Machine-learning estimates, not calculations

GaP (100) on top of SrS (100) by estimated r²SCAN+rVV10 → ideal work of separation (W_sep) 0.62 J/m2
Ru2Si (001) on top of BiGaO3 (100) by estimated r²SCAN+rVV10 (remark: this method failed a lab check: work of separation) → ideal work of separation (W_sep) 1.77 J/m2